compound	theory	remark	Ev(first layer) - Ev(second layer) [eV]
ZnS0.25Se0.5625Te0.1875/AlAs heterojunction grown on InP(001)	ML-HSE06 + SOC	this method failed a lab check	-0.22
Hg0.125Zn0.875S0.5625Te0.4375/AlAs0.125Sb0.875 on InP(001)	ML-HSE06 + SOC	this method failed a lab check	-0.84
GaSb0.3125As0.6875/In0.125Al0.0625Ga0.8125As heterojunction grown on Ge(110)	ML-HSE06 + SOC	this method failed a lab check	0.46
Cd0.3125Zn0.6875Se/ZnSe0.8125S0.1875 heterojunction grown on Si(001)	ML-HSE06 + SOC	this method failed a lab check	0.20
ZnTe0.75Se0.25/Cd0.875Mg0.125S0.25Se0.75 heterojunction grown on GaAs(001)	ML-HSE06 + SOC	this method failed a lab check	1.03
Ga0.0625Al0.9375P/AlP0.75As0.25 heterojunction grown on Al0.5Ga0.5P(110)	ML-HSE06 + SOC	this method failed a lab check	-0.21
In0.125Al0.5625Ga0.3125Sb/InSb0.1875P0.8125 heterojunction grown on Al0.125Ga0.875Sb(110)	ML-HSE06 + SOC	this method failed a lab check	0.46
Cd0.25Mg0.75Se0.6875Te0.3125/Zn0.375Mg0.625Se0.875Te0.125 heterojunction grown on InP(001)	ML-HSE06 + SOC	this method failed a lab check	0.34
CdTe/In0.8125Al0.0625Ga0.125P heterojunction grown on ZnTe(001)	ML-HSE06 + SOC	this method failed a lab check	0.40
Ga0.125In0.875As/In0.1875Al0.8125As0.625Sb0.375 heterojunction grown on GaSb(001)	ML-HSE06 + SOC	this method failed a lab check	-0.02
Al0.25Ga0.75As0.6875P0.3125/Hg0.375Zn0.625S0.5625Se0.4375 heterojunction grown on GaAs(001)	ML-HSE06 + SOC	this method failed a lab check	0.58
Ga0.9375In0.0625As/Al0.0625Ga0.9375As0.75P0.25 heterojunction grown on AlP0.375Sb0.625(110)	ML-HSE06 + SOC	this method failed a lab check	0.07
MgTe0.625S0.375/Zn0.75Hg0.25Te heterojunction grown on ZnTe(001)	ML-HSE06 + SOC	this method failed a lab check	-0.98
CdS0.625Te0.375/Zn0.0625Mg0.9375S0.4375Te0.5625 on ZnTe(001)	ML-HSE06 + SOC	this method failed a lab check	0.30
Ge/Ga0.4375In0.5625P heterojunction grown on Zn0.03Cd0.97S(001)	ML-HSE06 + SOC	this method failed a lab check	0.96
Zn0.25Cd0.5Mg0.25S/In0.5Al0.125Ga0.375P heterojunction grown on GaAs(001)	ML-HSE06 + SOC	this method failed a lab check	-1.15
In0.5625Al0.1875Ga0.25P/In0.75Ga0.25P on Ge(110)	ML-HSE06 + SOC	this method failed a lab check	-0.20
MgSe/Al0.3125In0.6875As heterojunction grown on InP(001)	ML-HSE06 + SOC	this method failed a lab check	-1.75
GaP/AlAs heterojunction grown on GaAs(001)	ML-HSE06 + SOC	this method failed a lab check	0.30
GaSb0.6875As0.3125/Al0.9375In0.0625Sb heterojunction grown on InP(001)	ML-HSE06 + SOC	this method failed a lab check	0.12
Al0.5Ga0.5As0.25Sb0.75/InAs heterojunction grown on In0.0625Al0.4375Ga0.5As0.5Sb0.5(001)	ML-HSE06 + SOC	this method failed a lab check	0.29
Al0.125Ga0.875As0.5625Sb0.4375/In0.0625Ga0.9375As0.375Sb0.625 heterojunction grown on GaAs(001)	ML-HSE06 + SOC	this method failed a lab check	-0.30
In0.25Ga0.75As0.625P0.375/Ga0.3125In0.6875P heterojunction grown on GaAs0.5P0.5(001)	ML-HSE06 + SOC	this method failed a lab check	0.30
GaAs0.9375P0.0625/GaAs0.3125P0.4375Sb0.25 on GaAs(001)	ML-HSE06 + SOC	this method failed a lab check	-0.18
Cd0.375Zn0.625Te/In0.0625Ga0.9375As0.4375Sb0.5625 heterojunction grown on ZnTe(001)	ML-HSE06 + SOC	this method failed a lab check	-0.49
InAs0.1875P0.4375Sb0.375/AlAs0.5625Sb0.4375 on InP(001)	ML-HSE06 + SOC	this method failed a lab check	0.54
Ge0.0625Si0.9375/Ge0.25Si0.75 heterojunction grown on Ge(110)	ML-HSE06 + SOC	this method failed a lab check	-0.09
In0.25Al0.0625Ga0.6875Sb/In0.25Al0.75As0.6875Sb0.3125 heterojunction grown on GaAs(001)	ML-HSE06 + SOC	this method failed a lab check	1.00
InSb/In0.8125Al0.1875Sb on Al0.75Ga0.25Sb(001)	ML-HSE06 + SOC	this method failed a lab check	0.14
InAs/CdTe0.25S0.75 heterojunction grown on InP(001)	ML-HSE06 + SOC	this method failed a lab check	0.74
AlP0.625As0.375/In0.125Al0.875As0.125P0.875 heterojunction grown on In0.125Ga0.875As(001)	ML-HSE06 + SOC	this method failed a lab check	0.04
InP/Al0.5625Ga0.4375As0.4375Sb0.5625 heterojunction grown on AlP(001)	ML-HSE06 + SOC	this method failed a lab check	-0.83